Estimated by a model fitted to DFT

{"formula": "tetragonal lead titanate (100)/cadmium fluoride (110)", "xc": "estimated r2SCAN+rVV10", "work of separation [J/m²]": 1.44}
{"formula": "titanium monoselenide (10-10)/potassium hydride (110)", "xc": "estimated r2SCAN+rVV10", "remark": "this method failed a lab check: work of separation", "work of separation [J/m²]": 0.24}
{"formula": "Pbca ZnAs(010) on R-3m Ba3V2O8(01-12)", "xc": "estimated r2SCAN+rVV10", "work of separation [J/m²]": 0.68}
{"formula": "tantalum diantimonide (20-1)/Ti5Te4(110)", "xc": "estimated r2SCAN+rVV10", "work of separation [J/m²]": 1.02}
{"formula": "zirconium disilicide (021)/magnesium antimonide (10-11)", "xc": "estimated r2SCAN+rVV10", "remark": "this method failed a lab check: work of separation", "work of separation [J/m²]": 0.78}
{"formula": "Pt3Sn(111)–rock salt-structured strontium oxide (001) interface", "xc": "estimated r2SCAN+rVV10", "remark": "this method failed a lab check: a work of adhesion's change between two substrates", "work of separation [J/m²]": 1.05}
{"formula": "Pm-3m TiIr3(111) on P4/mmm FePt(101)", "xc": "estimated r2SCAN+rVV10", "work of separation [J/m²]": 4.87}
{"formula": "gallium selenide (0001) [P6_3/mmc]/La2Pd2O5(110)", "xc": "estimated r2SCAN+rVV10", "work of separation [J/m²]": 0.49}